These calculated values have been blurred a little, so none is exact

| Crystal | Case | Theory | Remark | Result |
|---|---|---|---|---|
| α-Al2O3 | Ga occupying one Al site paired with Cl substituting for O at nearest-neighbour distance | approximate HSE06 | the host may rearrange around Cl_O(-1); some electrons of Ga_Al(-2) may be the host's own | binding energy evaluated at the conduction band's bottom 1.1 eV |
| monoclinic ZrO2 | complex of Nb replacing a Zr atom and Y at a Zr site | approximate HSE06 | - | association energy for Nb_Zr(-1) + Y_Zr(-1) → Nb_Zr–Y_Zr(-2) 0.27 eV |